These calculated values have been blurred a little, so none is exact

| compound | symmetry | system | theory | remark | complex binding energy with E_F at the host's own trapped hole's level [eV] |
|---|---|---|---|---|---|
| HfO2 | Pca21 | Y-on-Hf substitution adjacent to substitutional C on the O site | approximate HSE06 | the host may rearrange around C_O–Y_Hf(+5); C_O–Y_Hf(+5) may not be converged; the host may rearrange around C_O(+6); C_O(+6) may not be converged; the host may rearrange around Y_Hf(+1) | 0.36 |